ML-r2SCAN+rVV10 with HSE06 band edges predicts that the ML arsenene/Ir(111) interface (remark: this method failed a lab check) has an electron barrier of 0.9 eV.
ML-r2SCAN+rVV10 with HSE06 band edges gives the ML GaTe/VN(100) interface (remark: this method failed a lab check) an electron barrier of 0.4 eV.
ML-r2SCAN+rVV10 with HSE06 band edges predicts that monolayer antimonene on AuAl2(111) (remark: this method failed a lab check) has an electron barrier of 0.7 eV.
ML-r2SCAN+rVV10 with HSE06 band edges predicts that monolayer MoSi2N4 on HfN(100) (remark: this method failed a lab check) has an electron barrier of -0.1 eV.
ML-r2SCAN+rVV10 with HSE06 band edges gives monolayer WSSe (S side down) on TiS2 (remark: this method failed a lab check) an electron barrier of 1.7 eV.
ML-r2SCAN+rVV10 with HSE06 band edges predicts that the ML PbI₂/NiTe₂ interface (remark: this method failed a lab check) has an electron barrier of 0.4 eV.
ML-r2SCAN+rVV10 with HSE06 band edges gives monolayer arsenene on TiSe2 (remark: this method failed a lab check) an electron barrier of 1.7 eV.
ML-r2SCAN+rVV10 with HSE06 band edges gives monolayer arsenene on Nb(110) (remark: this method failed a lab check) an electron barrier of 0.9 eV.
ML-r2SCAN+rVV10 with HSE06 band edges gives the ML MoSSe (Se side down)/Ti₂CCl₂ interface (remark: this method failed a lab check) an electron barrier of 1.1 eV.
ML-r2SCAN+rVV10 with HSE06 band edges predicts that the ML MoSSe (S side down)/Al(100) interface (remark: this method failed a lab check) has an electron barrier of 0.4 eV.
ML-r2SCAN+rVV10 with HSE06 band edges gives monolayer Bi2Se3 on HfN(100) (remark: this method failed a lab check) an electron barrier of -0.9 eV.
ML-r2SCAN+rVV10 with HSE06 band edges predicts that monolayer PdSe2 on Pt(111) (remark: this method failed a lab check) has an electron barrier of 1.0 eV.
ML-r2SCAN+rVV10 with HSE06 band edges predicts that the ML HfS₂/Ta(110) interface (remark: this method failed a lab check) has an electron barrier of 0.5 eV.
ML-r2SCAN+rVV10 with HSE06 band edges gives monolayer BiOCl on TaS2 (remark: this method failed a lab check) an electron barrier of 1.4 eV.
ML-r2SCAN+rVV10 with HSE06 band edges gives the ML ZrSe₂/VN(100) interface (remark: this method failed a lab check) an electron barrier of 0.2 eV.
ML-r2SCAN+rVV10 with HSE06 band edges gives the ML phosphorene/Zn(0001) interface (remark: this method failed a lab check) an electron barrier of 0.3 eV.
ML-r2SCAN+rVV10 with HSE06 band edges predicts that monolayer HfSe2 on Cr(110) (remark: this method failed a lab check) has an electron barrier of 0.3 eV.
ML-r2SCAN+rVV10 with HSE06 band edges gives monolayer BiOCl on Pd(100) (remark: this method failed a lab check) an electron barrier of 0.0 eV.
ML-r2SCAN+rVV10 with HSE06 band edges predicts that the ML SnS₂/Pd(100) interface (remark: this method failed a lab check) has an electron barrier of 0.4 eV.
ML-r2SCAN+rVV10 with HSE06 band edges gives the ML TiS₃/TiS₂ interface (remark: this method failed a lab check) an electron barrier of 0.9 eV.
ML-r2SCAN+rVV10 with HSE06 band edges predicts that monolayer PdSe2 on TaS2 (remark: this method failed a lab check) has an electron barrier of 1.8 eV.
ML-r2SCAN+rVV10 with HSE06 band edges gives the ML InSe/RhTe₂ interface (remark: this method failed a lab check) an electron barrier of 0.9 eV.
ML-r2SCAN+rVV10 with HSE06 band edges predicts that the ML WS₂/NbSe₂ interface (remark: this method failed a lab check) has an electron barrier of 1.7 eV.
ML-r2SCAN+rVV10 with HSE06 band edges gives the ML PtTe₂/TiTe₂ interface (remark: this method failed a lab check) an electron barrier of 0.8 eV.